Estimates, from a fitted model

# ML-estimated band gap [eV]; ML-estimated thermal conductivity [W/(m K)]
K0.7Cs0.3SmS2 | 3.58, 2.2
Cd0.9Mg0.1Te | 1.71, 2.1
Li0.73Cu1.27ZnSnS4 | 1.75, 2.4
Sn0.24Ge0.76S | 1.43, 1.0
AgBi0.75Te0.25P2Se6 | 1.36, 0.9
Ce0.95La0.05Br3 | 3.78, 0.76
EuSeCl | 1.70, 1.6
Dy3Al0.98Ga0.02S6 | 2.92, 1.5
Hg3 K2 Se4 | 1.86, 0.43
H0.1K1.9O | 2.86, 2.1
Y0.8La0.2SbPt | 0.14, 1.7
La4Si3O4 | 0.57, 4.7
Be3 Dy10 S18 | 2.71, 1.5
I1 Nd1 S2 Te1 | 1.72, 0.77
Zr0.1Ti0.9S3 | 1.07, 3.1
H2 In2 K1 O9 S1 Y1 | 4.37, 1.9
Ba2 In1 O6 P1 | 3.97, 3.9
Ag6AsSe0.1S4.9Cl | 1.48, 0.23
MoS1.96Se0.04 | 1.85, 65
CuC0.952S0.9N0.952Br0.1 | 3.82, 2.0
GaC2H6Te0.7Se0.3Cl3 | 3.06, 1.1
Cl1 F10 Sr1 (P2_1/c) | 5.54, 0.8
Ag2 Ge1 O6 S1 | 3.51, 1.4
TlCdCO3F | 4.28, 1.1
Ge1 Lu2 O2 S2 | 2.58, 2.0
Ba1 Bi2 K2 S6 (Pna2_1) | 1.71, 0.64
RbSnI4Br | 1.85, 0.34
Ag2 As4 Br6 Hg7 | 1.67, 0.35
Na0.95K0.05YTe4O10 | 3.88, 1.1
Ag1 Ba1 F1 Se1 | 2.49, 1.2
Gd2 O7 Sc1 Ta1 | 4.53, 1.2
Ag1 In3 Rb2 Se6 | 1.71, 0.59